Estimated by a model fitted to DFT

Q: What does ML-predicted HSE06 give for N_i migration in bixbyite Y2O3 (1- charge state)?
A: The migration barrier is 1.63 eV.

Task: estimate the surrogate r2SCAN result for vacancy-mediated fluorine diffusion on the phosphorus sublattice in zinc-blende GaP (3+ charge state).
Answer: migration barrier 2.61 eV

Task: estimate the ML-HSE06 result for H_i migration in zinc-blende InP (1- charge state).
Answer: migration barrier 1.12 eV

Task: estimate the ML-r2SCAN result for S_i migration in zinc-blende AlAs (neutral charge state).
Answer: migration barrier 1.06 eV

Q: What does ML-estimated r2SCAN give for vacancy-mediated zirconium diffusion on the rhodium sublattice in fcc Rh?
A: The migration barrier is 1.88 eV.

Task: estimate the surrogate r2SCAN result for Br_i migration in rutile SnO2 (1+ charge state).
Answer: migration barrier 0.54 eV

Task: estimate the ML-predicted r2SCAN result for O migration by the vacancy mechanism in SiC in F-43m (3C, on C's site, paired with a vacancy of C, charge +1).
Answer: migration barrier 4.54 eV

Task: estimate the surrogate r2SCAN result for Pd_i migration in rutile GeO2 (2+ charge state).
Answer: migration barrier 0.97 eV